Calculated results with some random noise added

When a F interstitial defect neighboring an O interstitial defect (F_i–O_i) in zinc-blende Si0.5Ge0.5 (No. 216) (ordered alloy) is calculated with approximate HSE (remark: F_i can rearrange into a lower defect), the complex binding energy (neutral pair from neutral constituents, energy cost of separating the pair) is 1.07 eV.

We ran approximate HSE on Na incorporated on the Ca sublattice neighboring Y incorporated on the Ca sublattice (Na_Ca–Y_Ca) in fluorite CaF2 and found that its complex binding energy (neutral pair from neutral constituents, energy cost of separating the pair) is 8.55 eV.

When Nb incorporated on the Ti sublattice neighboring Y incorporated on the Ti sublattice (Nb_Ti–Y_Ti) in anatase (O2Ti) is calculated with approximate HSE, the donor level (1+/0) above Ev is 0.41 eV.

We ran approximate HSE on Hf incorporated on the Al sublattice neighboring a H interstitial defect (Hf_Al–H_i) in α-Al2O3 (No. 167) and found that its complex binding energy (Hf_Al[0] + H_i[1-] ⇌ (Hf_Al–H_i)[1-], energy cost of separating the pair) is 1.42 eV.

When Hf on Zr's site next to Y on Zr's site in monoclinic ZrO2 (P21/c) is calculated with approximate HSE, the complex binding energy (neutral pair from neutral constituents, energy cost of separating the pair) is -0.01 eV.

When antisite C on the Si sublattice neighboring O incorporated on the C sublattice (C_Si–O_C) in 3C-CSi (No. 216) is calculated with approximate HSE, the complex binding energy (neutral pair from neutral constituents, energy cost of separating the pair) is 2.06 eV.

When Re incorporated on the Mo sublattice neighboring a vacancy on the Mo sublattice (Re_Mo–V_Mo) in 2H-MoS2 (No. 194) is calculated with approximate HSE (remark: the donor level of Re_Mo is probably too deep; v_Mo(-3) may not be converged), the complex binding energy (Fermi energy at the conduction band edge, energy cost of separating the pair) is 1.49 eV.

We ran approximate HSE on N incorporated on the O sublattice neighboring a vacancy on the Sc sublattice (N_O–V_Sc) in cubic O3Sc2 and found that its donor level (1+/0) above Ev is 2.59 eV.

We ran approximate HSE on a substitutional Al atom neighboring a substitutional N atom (Al_C–N_C) in cubic diamond (C) and found that its complex binding energy (Al_C[0] + N_C[1+] ⇌ (Al_C–N_C)[1+], energy cost of separating the pair) is 2.32 eV.

We ran approximate HSE on Nb incorporated on the Hf sublattice neighboring a F interstitial defect (Nb_Hf–F_i) in monoclinic HfO2 (No. 14) (remark: Nb_Hf–F_i can rearrange into a lower defect; the host may rearrange around F_i(0); F_i can rearrange into a lower defect) and found that its complex binding energy (Nb_Hf[1+] + F_i[0] ⇌ (Nb_Hf–F_i)[1+], energy cost of separating the pair) is -0.06 eV.

We ran approximate HSE on Sr incorporated on the Hf sublattice neighboring Ti incorporated on the Hf sublattice (Sr_Hf–Ti_Hf) in monoclinic ordered Hf0.5Zr0.5O2 (No. 7) (ordered alloy) (remark: the host may rearrange around Sr_Hf–Ti_Hf(0)) and found that its complex binding energy (neutral pair from neutral constituents, energy cost of separating the pair) is 0.59 eV.

When Al incorporated on the Si sublattice neighboring Al incorporated on the Si sublattice (Al_Si–Al_Si) in orthorhombic N2OSi2 (No. 36) is calculated with approximate HSE, the complex binding energy (Al_Si[0] + Al_Si[1+] ⇌ (Al_Si–Al_Si)[1+], energy cost of separating the pair) is 0.36 eV.

When Ge incorporated on the Ga sublattice neighboring Ti incorporated on the Ga sublattice (Ge_Ga–Ti_Ga) in monoclinic Ga2O3 is calculated with approximate HSE, the double donor level (2+/1+) above Ev is 3.09 eV.

We ran approximate HSE on Br_i migration in garnet Al5O12Y3 (charge state -1) (remark: In r2SCAN a form with the displaced host atom further from the guest, or the host further rearranged, lies up to 0.9 eV below the lowest compact form) and found that its 3D migration barrier is 1.3 eV.

We ran approximate HSE on a vacancy of O next to a vacancy of O in wurtzite ZnO (P63mc) and found that its complex binding energy (V_O[0] + V_O[2+] ⇌ (V_O–V_O)[2+], energy cost of separating the pair) is 0.41 eV.

When Mo on In's site next to a vacancy of In in bixbyite In2O3 (Ia-3) is calculated with approximate HSE (remark: the host may rearrange around Mo_In–v_In(+3)), the complex binding energy (Mo_In[3+] + V_In[0] ⇌ (Mo_In–V_In)[3+], energy cost of separating the pair) is 1.51 eV.